Estimates from a network trained on simulations for possibly hypothetical materials (not calculations):

La$_3$Ga$_5$NbO$_{14}$(2 0 1) surface (C2) / ML-DFT-r2SCAN / ionization energy 3.9 eV